* interface of In0.4375Ga0.5625As0.9375Sb0.0625 with Al0.5Ga0.5Sb on a (110) InAs0.4375P0.5625 substrate: ML-HSE06 + spin-orbit coupling (remark: this method failed a lab check) electron barrier from the first layer into the second 1.03 eV
* In0.5625Al0.4375As/AlAs0.6875Sb0.3125 on Si0.21875Ge0.78125(001): ML-HSE06 + spin-orbit coupling (remark: this method failed a lab check) electron barrier from the first layer into the second 0.03 eV
* interface of Al0.9375Ga0.0625N with In0.125Al0.375Ga0.5N on a (10−10) GaN substrate: ML-HSE06 + spin-orbit coupling (remark: this method failed a lab check) electron barrier from the first layer into the second -1.02 eV
* interface of GaAs0.25Sb0.75 with In0.5Al0.5As0.625Sb0.375 on a (110) Ge substrate: ML-HSE06 + spin-orbit coupling (remark: this method failed a lab check) electron barrier from the first layer into the second -0.09 eV
* InAs0.125P0.4375Sb0.4375/In0.6875Ga0.3125As0.375Sb0.625 on InAs(001): ML-HSE06 + spin-orbit coupling (remark: this method failed a lab check) electron barrier from the first layer into the second -0.04 eV
* Si0.34375Ge0.65625/Si0.15625Ge0.84375 on Ge(001): ML-HSE06 + spin-orbit coupling (remark: this method failed a lab check) electron barrier from the first layer into the second 0.20 eV
* interface of Al0.375Ga0.625Sb0.625P0.375 with In0.125Al0.5625Ga0.3125As on a (001) InP substrate: ML-HSE06 + spin-orbit coupling (remark: this method failed a lab check) electron barrier from the first layer into the second -0.25 eV
* interface of In0.1875Al0.6875Ga0.125As with AlAs on a (001) GaAs substrate: ML-HSE06 + spin-orbit coupling (remark: this method failed a lab check) electron barrier from the first layer into the second -0.13 eV
* interface of Si0.4375Ge0.5625 with Hg0.3125Zn0.6875S0.375Se0.625 on a (001) Si substrate: ML-HSE06 + spin-orbit coupling (remark: this method failed a lab check) electron barrier from the first layer into the second -0.35 eV
* interface of In0.1875Al0.625Ga0.1875As0.5P0.5 with Si0.34375Ge0.65625 on a (110) GaAs substrate: ML-HSE06 + spin-orbit coupling (remark: this method failed a lab check) electron barrier from the first layer into the second -0.18 eV
* interface of Ge with AlAs0.625P0.0625Sb0.3125 on a (001) Si0.84375Ge0.15625 substrate: ML-HSE06 + spin-orbit coupling (remark: this method failed a lab check) electron barrier from the first layer into the second -0.33 eV
* In0.9375Ga0.0625As0.375P0.625/Zn0.5625Cd0.3125Mg0.125Se on InP(110): ML-HSE06 + spin-orbit coupling (remark: this method failed a lab check) electron barrier from the first layer into the second 0.21 eV